Machine-learning estimates, not calculations

[surrogate r2SCAN+rVV10] film of LiI (100) [Fm-3m] on CsBr (110) [Pm-3m]: work of separation = 0.3 J/m²
[surrogate r2SCAN+rVV10] film of TiB2 (0001) [P6/mmm] on Cr (100) [Im-3m]: work of separation = 5.7 J/m²